# Learned estimates of DFT results for real and hypothetical materials (not first-principles results)

ML-r²SCAN predicts that a crystalline MoAlN2 gate on amorphous HfO2, interfacial oxygen 2 nm⁻² (remark: a learned potential made the glass; this method failed a lab check) has an effective gate work function φm,eff of 4.22 eV.